Crystal; Space group; System; Method; Remark; Result
bilayer Na2Sn(SeH)6; -; -; ML-r²SCAN+rVV10; this method failed a lab check; work of separation 0.254 J/m²
CoAuSb; P4/nmm; one cobalt and one gold atom with their lattice sites swapped, charge: 0; ML-r²SCAN; -; formation energy of a close antisite pair 0.91 eV
trigonal lead metaantimonate (10-11) with a cubic SrHg(111) overlayer; -; -; ML-r²SCAN+rVV10; this method failed a lab check; work of separation 2.37 J/m²
YBiO2Se; Cmc21; -; ML-r²SCAN; -; hole eff. mass 0.86 m_e
Hf5Au6Ag; Immm; -; ML-r²SCAN; -; predicted band gap 0.00 eV
Sr3CrN4; Pbca; -; ML-r²SCAN; -; electron effective mass 1.96 m_e
Y8MnBi2; C2/m; -; ML-r²SCAN; -; Drude plasma energy ħΩ_p 1.49 eV
BaZn5; P6/mmm; -; ML-PBEsol + SOC; -; electron-phonon resistivity at 300 K 30.4 μΩ-cm
HgHBr; R-3m; -; ML-r²SCAN+rVV10; -; compression modulus 15.6 GPa
Mn3Cl7F; Cm; -; ML-HSE06; -; predicted band gap 0.75 eV
monolayer ZrSe3 on VTe2; -; -; ML-r²SCAN+rVV10; -; work of adhesion W_adh for rigid separation 0.30 J/m²
interface of InxGa1−xSb (x = 0.125) with Al0.625Ga0.375As0.0625Sb0.9375, (001) orientation, at the in-plane lattice constant of In0.125Al0.875Sb; -; -; ML-HSE06 + SOC; this method failed a lab check; VBM of the first layer relative to the second layer 0.29 eV